Approximate values from a learned model for known or invented materials.

Compound  Theory  Interface energy [J/m2]
AlGaSb2(001)/MoN interface  ML-DFT-r2SCAN  -2.89